Within ML-r2SCAN+rVV10, a-Bi–Ca–O (24.2 at.% Bi, 19.8 at.% Ca and 56 at.% O) (remark: a learned potential made the glass) is found to have a formation energy per atom of -2.01 eV per atom.
amorphous HfO2 with a CdTi metal gate, with 2 interfacial O atoms per nm² was studied in ML-r²SCAN (remark: a learned potential made the glass; this method failed a lab check), where its Φ_m,eff equals 3.67 eV.
La3Sc4Fe3Mo3O24 (space group No. 5) (temperature: 300) was studied in ML-r²SCAN, where its average lattice thermal conductivity κ_L at 300 K without isotope scattering (Boltzmann transport equation, r2SCAN) equals 2.17 W/mK.
Within ML-r2SCAN+rVV10, BiHfSe (space group No. 156) is found to have a modulus of rigidity of 19.1 GPa.
amorphous Ge20As7Te61Se12 was studied in an ML model of a learned potential, where its ρ_mass equals 5.14 g/cm3.
Within ML-r2SCAN on a learned potential's paths, migration of the O vacancy in TbBiO2Cl2 (space group No. 129) (ion charge: -2, path: the easiest) is found to have a migration barrier of 0.52 eV.
Within an ML model of the study of adsorption in HSE06+D4 (starting from r2SCAN+rVV10's structures), Sc4SiPt3Se4(1 0 0) (space group No. 4) is found to have an energy change on oxygen adsorption using the HSE06 hybrid functional with Grimme's D4 dispersion of -0.65 eV.
Pt3RhSe4I2F2 (space group P1) was studied in ML-r2SCAN+U (remark: without LO-TO splitting), where its maximum zone-center phonon frequency (no LO-TO splitting) equals 409 1/cm.
LiNbO3-type NiTiO3(10-14) (from the bulk band edges) was studied in ML-HSE06, where its ionization potential equals 7.79 eV.
Within ML-r2SCAN+rVV10, Sr2S3 (space group Cm) is found to have a m_e* of 0.64 m_0.
K3Pd8Hg (space group P63/mmc) was studied in ML-r²SCAN, where its predicted electronic band gap equals 0.00 eV.
Within ML-r2SCAN+rVV10, C18H10CrO5(0 1 -1) (space group No. 2) is found to have a surface energy σ of 0.12 J/m2.
Within ML-r2SCAN with HSE06's shift, amorphous Zr84N16 oxide (remark: a learned potential made the glass; this method failed a lab check) is found to have a predicted E_Tauc of 4.31 eV.
amorphous ZrO2 with a V3Zr metal gate was studied in ML-r²SCAN (remark: a learned potential made the glass; this method failed a lab check), where its Φ_m,eff equals 3.77 eV.
Within an ML model of a dielectric-dependent hybrid+SOC, the β-Al0.5In0.25Ga1.25O3–β-AlInxGa1−xO3 (x = 0.25) heterointerface, strained to β-Ga2O3 (010) (remark: this method failed a lab check) is found to have a conduction band offset (β-AlIn0.25Ga0.75O3 relative to β-Al0.5In0.25Ga1.25O3) of 0.40 eV.
a-GaGeSbTe (atomic ratio Ga:Ge:Sb:Te = 6:17:23:54) was studied in ML-r2SCAN+rVV10 (remark: a learned potential made the glass), where its Young's modulus E equals 23.7 GPa.
Dy2Mn12P7 (space group No. 174) was studied in ML-r²SCAN, where its bare plasma frequency ω_pl equals 1.18 eV.
Ti6Zn7Ni6WAu (space group No. 1) was studied in ML-r2SCAN+rVV10, where its formation energy equals -0.30 eV per atom.
The (111) surface of Y2GaP (space group Cmcm) was studied in ML-r2SCAN+rVV10, where its work function equals 3.60 eV.
the In0.125Ga0.875As0.6875P0.3125–InxAl1−xP (x = 0.25) heterointerface, strained to GaP0.875Sb0.125 (110) was studied in ML-HSE06+SOC (remark: this method failed a lab check), where its valence band offset (In0.125Ga0.875As0.6875P0.3125 relative to In0.25Al0.75P) equals 0.90 eV.
Within ML-r²SCAN, CaMn4In8 (space group No. 12) is found to have a bare plasma frequency ω_pl of 3.06 eV.
a-GeAsSe (atomic ratio Ge:As:Se = 10:45:45) was studied in ML-r2SCAN+D3 (remark: a learned potential made the glass), where its formation energy per atom equals -0.02 eV per atom.
Within ML-r2SCAN+rVV10, amorphous Zr47Nb36Al17 oxide (remark: a learned potential made the glass) is found to have a formation energy per atom of -3.27 eV per atom.
Mn2Cu8Ga3Al2Si(11-20) (space group No. 166) was studied in ML-r²SCAN, where its surface energy σ equals 1.19 J/m2.
In2Te3Se2 (space group No. 119) was studied in ML-r2SCAN, without spin-orbit coupling, over all directions, where its m_e* equals 0.29 m_0.
Within ML-r²SCAN, Zn2Si2AsP3 (space group No. 5) is found to have a low-frequency dielectric constant of 11.5.
Within ML-r²SCAN, Ti3AlC(1 0 0) (space group No. 221) is found to have a H adsorption energy (r2SCAN) of -0.93 eV.
Y2Al8Se3S12 (space group No. 65) was studied in ML-r2SCAN+rVV10, where its formation energy equals -1.41 eV per atom.
Within ML-r2SCAN+rVV10, Y6BSe3S2 (space group No. 12) is found to have a bare plasma frequency ω_pl of 3.79 eV.
Within an ML model of a dielectric-dependent hybrid+SOC, the β-(AlxGa1−x)2O3 (x = 0.25)–β-Al0.5In0.25Ga1.25O3 heterointerface, strained to β-Al0.5In0.5GaO3 (001) (remark: this method failed a lab check) is found to have a conduction band offset (β-Al0.5In0.25Ga1.25O3 relative to β-Al0.5Ga1.5O3) of -0.13 eV.
Within ML-r²SCAN, Ca4La3Co2Ge6 (space group P42nm) is found to have a bare plasma frequency ω_pl of 1.36 eV.
Within ML-r2SCAN+rVV10, C15H21Br3 (space group No. 146) is found to have a m_e* of 3.1 m_0.